# ML estimates for real and hypothetical materials

When Fm-3m Al(111) on I4/mcm Ta5Si3(101) is calculated with ML-r²SCAN+rVV10, the ΔΦ (Al relative to Ta₅Si₃) is 0.07 eV. When Fe₂MnSnO₆ [No. 225] is calculated with ML-r²SCAN+U, the separation of the two highest valence bands in the VBM spin channel is 0.019 eV. When Ti₅NbN₅ [No. 12] is calculated with ML-DFT-r2SCAN, the volume is 10.5 Å³ per atom. We ran ML-DFT-r2SCAN on a neutral Cu monovacancy (V_Cu) in Ta₃Cu [No. 129] and found that its vacancy-induced change in total magnetic moment is 0.001 Bohr magnetons.